* K2Li2NpSe4 in #12: ML-r2SCAN+rVV10 (remark: without LO-TO splitting) top optical phonon 365 cm-1
* Na8ZnMn2O3F8 in #156: ML-r2SCAN+U (remark: without LO-TO splitting) top optical phonon 567 cm-1
* Nb2SnC in C2/m: ML-r²SCAN (remark: without LO-TO splitting) top optical phonon 647 cm-1
* LiTl2CrF6 in P21/m: ML-r2SCAN+U (remark: without LO-TO splitting) top optical phonon 566 cm-1